About these data: all values are estimated by a machine-learned model of the named method and are neither calculated nor measured. Some random noise has been added.

In the case of Ti on the Ga sublattice immediately neighbouring one Ag atom in an interstitial position in zinc-blende GaAs (remark: all defects neutral), the binding energy from estimated HSE06 is 0.8 eV.
Checked the estimated HSE06 pair binding strength (energy by which the neutral pair lies below its separate neutral constituents) for an added Zn atom on top of the layer and Br at a site normally held by S in adjacent positions in the monolayer WS2 lattice and got 2.1 eV.
Our estimated HSE06 estimate of the binding energy (energy released when two neutral defects form a neutral pair) for one N atom in place of a host O atom with Se substituting for O as its nearest neighbour in La2O3 (P-3m1) is 0.1 eV.
For the 1NN complex of the Mo_i defect with the Sb_O substitutional defect in SnO2 (P42/mnm) (remark: all defects neutral), the estimated HSE06 pair binding energy is 0.6 eV.
Based on estimated HSE06, the binding energy (separated minus paired, all defects neutral) for a defect pair in BeO with Mo substituting for Be next to the Fe-on-Be substitution is estimated at 2.2 eV.
What does estimated HSE06 give for the neutral-state binding energy of substitutional N on the O site directly beside a single Co atom replacing Cu in cuprite Cu2O? about 1.7 eV.
The estimated HSE06 value of the association energy (energy released on pairing, with all species neutral) for an extra Ti atom on the monolayer as a nearest neighbour of the Co-on-W substitution in monolayer WSe2 is about 4.12 eV.
Estimated pairwise binding energy for the Pt interstitial adjacent to substitutional Au on the Ti site in SrTiO3 (remark: all defects neutral) (estimated HSE06): 2.9 eV.
Q: What is the estimated HSE06 binding energy (separated minus paired, all defects neutral) for the nearest-neighbour configuration of W substituting for Ca and the Co-on-Ca substitution in CaF2 (Fm-3m)? A: 0.7 eV.
Q: What is the estimated HSE06 pair binding energy (energy of the isolated neutral defects minus that of the neutral pair) for the Pd interstitial and Y on the Hf sublattice in adjacent positions in the Hf0.5Zr0.5O2 in hafnia's polar orthorhombic form, with Hf and Zr in alternate (001) planes lattice? A: 4.66 eV.
For the C_Sn substitutional defect and the Se-on-O substitution on neighbouring sites in rutile SnO2, the estimated HSE06 binding energy (energy released when two neutral defects form a neutral pair) is 2.0 eV.
What does estimated HSE06 give for the binding energy (drop in energy from two distant neutral defects to one neutral pair) of a defect pair in ZnO (P63mc) with a single Bi atom replacing O next to a single Li interstitial? 1.2 eV.
The estimated HSE06 functional places the complex binding energy (sum of the two neutral formation energies minus that of the neutral pair) for Co at a site normally held by Zn directly beside interstitial Ni in ZnO at 2.1 eV.
The entry for one Co atom in place of a host B atom with Cr occupying one B site as its nearest neighbour in BAs records the estimated HSE06 binding energy (cost of moving the two defects far apart, all species neutral) as about 1.1 eV.
